Throughout this document, values are a machine-learned model's estimates of what the named functional would produce, not calculations or measurements. Some random noise has been added.

For SiGe (F-43m) with a single Sr atom replacing Si sitting right next to Br substituting for Si (remark: all defects neutral), the binding energy expected from ML-HSE06 is 1.8 eV.
Next is SiGe, ordered as zinc blende (the real alloy is random) with substitutional Pd on the Ge site sitting right next to a single Hf atom replacing Si, where ML-HSE06 puts the pairing energy (isolated neutral defects minus neutral pair, positive if bound) at about 1.1 eV.
The interface segregation energy obtained with ML-r2SCAN for an interstitial Cr atom sitting between the YGa6 film and the Si(001) surface (remark: an idealized interface) is -0.9 eV.
Note on interstitial Ag at the interface between amorphous Ti0.6Zn0.4O1.6 and SiGe(001) (remark: an idealized interface; a learned potential made the glass): dopant segregation energy with ML-r2SCAN is -1.81 eV.
Our ML-HSE06 estimate of the pairing energy (isolated neutral defects minus neutral pair, positive if bound) for SiGe containing Ca on the Si sublattice and an interstitial C atom as nearest neighbours is 2.0 eV.
The ML-r2SCAN data give the solute segregation energy (energy with the dopant at its preferred interface site less that with it in the semiconductor) for the Ge-on-Si substitution sitting between the RhSb (relaxed from COD 9009911) film and the Si(001) surface (remark: an idealized interface) as -0.2 eV.
According to ML-HSE06, the binding energy (separated minus paired, all defects neutral) for monolayer MoTe2 in which the V_Mo defect has captured an extra F atom on the monolayer equals 1.3 eV.
The ML-HSE06 prediction for the defect-pair binding energy of the first-neighbour pair formed by Fe at an interstitial site and substitutional Be on the Al site in θ-Al2O3 (remark: all defects neutral) is about 6.62 eV.
The predicted binding energy (drop in energy from two distant neutral defects to one neutral pair) for Se occupying one F site next to a single N interstitial in fluorite CaF2, using ML-HSE06, is about 3.35 eV.
What does ML-HSE06 give for the pair binding strength (energy by which the neutral pair lies below its separate neutral constituents) of the first-neighbour pair formed by an interstitial Fe atom and a single Sc interstitial in SiGe? about 1.88 eV.
The ML-HSE06 prediction for the pairwise binding energy of Se occupying one Si site and Cr occupying one Ge site side by side in SiGe (remark: all defects neutral) is 2.8 eV.
For the binding energy for a defect pair in SiGe with one Sr atom in place of a host Si atom next to interstitial H (remark: all defects neutral), the ML-HSE06 value is 2.35 eV.
Estimated film-substrate work of separation (including relaxation, with the impurity remaining on the surface where it is more stable) for Ni(001)/SrO-ended SrTiO3(001) (cubic perovskite structure) with 11.9 atoms/nm² of Mg between film and substrate (remark: this method failed a lab check: a work of adhesion's change between two substrates) (ML-r2SCAN+rVV10): about 0.76 J/m2.
ML-HSE06 | Si (Fd-3m) containing the Cr_i defect attached to a dopant-vacancy complex of composition NV | trap binding energy (last interstitial only, all species neutral, positive if trapped) | 3.0 eV
ML-HSE06 | substitutional Ga on the Ge site with the Mo-on-Ge substitution as its nearest neighbour in germanium | neutral complex binding energy | -0.05 eV
With ML-r2SCAN, the segregation energy (energy change on moving the dopant from inside the semiconductor to its most stable interface site) for the Pt interstitial at the interface of Si(111) with an overlayer of ScZn12 (relaxed from COD 1527690) (remark: an idealized interface) is -1.8 eV.
Method: ML-r2SCAN; property: segregation energy (dopant energy at the best interface site minus that inside the semiconductor); structure: the vanadium interstitial at the plane of contact between W and Ge(111) (remark: an idealized interface); value: about -3.1 eV.
